Compound  Space group  Theory  Remark  Highest-frequency Γ mode without LO–TO splitting [cm^-1]
Er2SiO5  P21/c  ML-r2SCAN meta-GGA  without LO-TO splitting  1032
La5Tm5Ta2O12  C2/m  ML-r2SCAN meta-GGA  without LO-TO splitting  556
Sc3Ge2SbTe8  C2/m  ML-r2SCAN meta-GGA  without LO-TO splitting  236
CrGaCuPt2O8  Cm  ML-r²SCAN+U  without LO-TO splitting  703
Li2CdSiO4  Pmn21  ML-r²SCAN+U  without LO-TO splitting  918
Bi2O(SO4)2  P-1  ML-r2SCAN meta-GGA  without LO-TO splitting  1204
Ti10Si6P  P3m1  ML-r2SCAN meta-GGA  without LO-TO splitting  481
Cu4Si3AlSe8  P1  ML-r2SCAN meta-GGA  without LO-TO splitting  464
Mg2ZrO4  Fd-3m  ML-r2SCAN meta-GGA  without LO-TO splitting  746
SrRh2GeSe2S2  C2  ML-r²SCAN+rVV10  without LO-TO splitting  385
Zr3Si2SnSe6O23  Pna2_1  ML-r2SCAN meta-GGA  without LO-TO splitting  1039
BaNpTiO6  P-31c  ML-r²SCAN+U  without LO-TO splitting  724
Li7TeH7I16  R-3  ML-r²SCANh  without LO-TO splitting  1486
CaNi3(P2O7)2  P21/c  ML-r²SCAN+U  without LO-TO splitting  1232
TiCoSn  Pnma  ML-r2SCAN meta-GGA  without LO-TO splitting  273
Cs2SeO4  P1  ML-r2SCAN meta-GGA  without LO-TO splitting  866
BiNiO(SbO4)  P-1  ML-r²SCAN+U  without LO-TO splitting  761
Ag2Al  Cmcm  ML-r²SCAN+rVV10  without LO-TO splitting  276
CuHgPo2  R-3m  ML-r2SCAN meta-GGA  without LO-TO splitting  148
BaTi4(AsO4)6  R-3  ML-r2SCAN meta-GGA  without LO-TO splitting  1013
FeAlRh2O6  Pmma  ML-r²SCAN+U  without LO-TO splitting  729
Ni3Sn  C2/m  ML-r2SCAN meta-GGA  without LO-TO splitting  260
Cr6HgF12  P-3m1  ML-r²SCAN+U  without LO-TO splitting  535
Y2Cu(SeO3)4  P2_1/c  ML-r2SCAN meta-GGA  without LO-TO splitting  879
YThAsTe2  P21/m  ML-r²SCAN+rVV10  without LO-TO splitting  207
MgS2  Pa-3  ML-r²SCAN+rVV10  without LO-TO splitting  476
NaLiBrCl  Fm-3m  ML-r2SCAN meta-GGA  without LO-TO splitting  247
Cs4ZrBi2C2O11  P-1  ML-r²SCAN+U  without LO-TO splitting  1503
RuRh4I2  C2/m  ML-r²SCAN+rVV10  without LO-TO splitting  260
MgCd7Te8  F-43m  ML-r²SCAN+rVV10  without LO-TO splitting  240
Sr2ZrGeTe2O12  I-4  ML-PBE0  without LO-TO splitting  772
BeAl2SiO6  P4_2/nmc  ML-PBE0  without LO-TO splitting  1029